formula & theory & remark & ΔE$_c$ (second layer relative to the first layer) [eV] \\
\hline
In0.125Ga0.875As/In0.0625Al0.9375As0.625P0.375 on GaAs(001) & ML-HSE06 with spin–orbit coupling & this method failed a lab check & 0.14 \\
In$_{0.9375}$Ga$_{0.0625}$As$_{0.3125}$P$_{0.6875}$/In$_{0.4375}$Al$_{0.3125}$Ga$_{0.25}$As heterojunction, pseudomorphic on In$_{0.5}$Ga$_{0.5}$As(001) & ML-HSE06 with spin–orbit coupling & this method failed a lab check & 0.18 \\
AlAs0.6875Sb0.3125/In0.875Al0.125As0.8125P0.1875 on InP(001) & ML-HSE06 with spin–orbit coupling & this method failed a lab check & -0.69 \\
InP/Hg0.3125Zn0.5625Cd0.125S0.125Se0.875 on InP(110) & ML-HSE06 with spin–orbit coupling & this method failed a lab check & -0.40 \\
Ga$_{0.75}$In$_{0.25}$Sb/Al$_{0.4375}$In$_{0.5625}$Sb heterojunction, pseudomorphic on GaSb(001) & ML-HSE06 with spin–orbit coupling & this method failed a lab check & 0.44 \\
In0.875Al0.125P0.9375Sb0.0625/InP on GaAs(001) & ML-HSE06 with spin–orbit coupling & this method failed a lab check & -0.12 \\
AlSb$_{0.125}$P$_{0.875}$/In$_{0.1875}$Ga$_{0.8125}$As$_{0.3125}$P$_{0.6875}$ heterojunction, pseudomorphic on GaP$_{0.75}$Sb$_{0.25}$(001) & ML-HSE06 with spin–orbit coupling & this method failed a lab check & 0.48 \\
In$_{0.375}$Ga$_{0.625}$As$_{0.8125}$Sb$_{0.1875}$/Al$_{0.75}$In$_{0.25}$As heterojunction, pseudomorphic on Al$_{0.4375}$Ga$_{0.5625}$As$_{0.5625}$Sb$_{0.4375}$(110) & ML-HSE06 with spin–orbit coupling & this method failed a lab check & 0.67 \\
In$_{0.3125}$Ga$_{0.6875}$As$_{0.3125}$Sb$_{0.6875}$/In$_{0.6875}$Al$_{0.0625}$Ga$_{0.25}$As$_{0.6875}$Sb$_{0.3125}$ heterojunction, pseudomorphic on InP(001) & ML-HSE06 with spin–orbit coupling & this method failed a lab check & -0.35 \\
Si$_{0.78125}$Ge$_{0.1875}$Sn$_{0.03125}$/Ge$_{0.8125}$Si$_{0.1875}$ heterojunction, pseudomorphic on Si$_{0.5}$Ge$_{0.5}$(110) & ML-HSE06 with spin–orbit coupling & this method failed a lab check & 0.25 \\
GaSb$_{0.8125}$As$_{0.1875}$/In$_{0.5625}$Al$_{0.4375}$As$_{0.875}$Sb$_{0.125}$ heterojunction, pseudomorphic on AlAs(001) & ML-HSE06 with spin–orbit coupling & this method failed a lab check & -0.21 \\
Cd$_{0.6875}$Zn$_{0.3125}$Se/In$_{0.875}$Al$_{0.125}$As$_{0.4375}$P$_{0.5625}$ heterojunction, pseudomorphic on Cd$_{0.875}$Mg$_{0.125}$S(001) & ML-HSE06 with spin–orbit coupling & this method failed a lab check & 0.18 \\
Ga$_{0.375}$Al$_{0.625}$P/In$_{0.0625}$Ga$_{0.9375}$As$_{0.625}$Sb$_{0.375}$ heterojunction, pseudomorphic on AlP(110) & ML-HSE06 with spin–orbit coupling & this method failed a lab check & -0.13 \\
InP$_{0.9375}$As$_{0.0625}$/In$_{0.5625}$Ga$_{0.4375}$As$_{0.25}$Sb$_{0.75}$ heterojunction, pseudomorphic on GaSb(001) & ML-HSE06 with spin–orbit coupling & this method failed a lab check & 0.09 \\
Si0.71875Ge0.28125/Si0.40625Ge0.59375 on Ge(110) & ML-HSE06 with spin–orbit coupling & this method failed a lab check & 0.20 \\
In$_{0.125}$Ga$_{0.875}$As$_{0.6875}$P$_{0.3125}$/Cd$_{0.5}$Zn$_{0.5}$Se heterojunction, pseudomorphic on InP(110) & ML-HSE06 with spin–orbit coupling & this method failed a lab check & 0.12 \\